Within ML-DFT (r2SCAN), the (310) surface of Ce4Re3Al5 in C2221 is found to have a surface energy of 1.5 J/m2.
monoclinic Co4H32KLi4Tm15 in #5 was studied in ML-r2SCAN+U, where its bulk modulus K equals 73 GPa.
Within ML-r2SCAN+rVV10, trigonal As2Mg4O9 in #165 is found to have a predicted energy gap of 4.2 eV.
Within ML-DFT (r2SCAN), tetragonal CuO4Sr3 in #139 is found to have a formation enthalpy of -2.4 eV per atom.
the silicon(111)–ZrW2 interface, with interfacial Ga was studied in ML-r2SCAN with HSE06 band edges (remark: this method failed a lab check), where its electron barrier height equals 0.4 eV.
Within ML-r2SCAN+rVV10, P63/mmc Cr2AlC(10-10) on P63/mmc MnBi(10-11) (remark: this method failed a lab check) is found to have an interfacial work of separation of 1.7 J/m2.
Within ML-DFT (r2SCAN), Ta5Sn2C4 in P-3m1 is found to have a formation enthalpy of -0.5 eV per atom.
Within ML-r2SCAN+rVV10, AgSn4Te7 in P2221 is found to have a bulk modulus K of 32 GPa.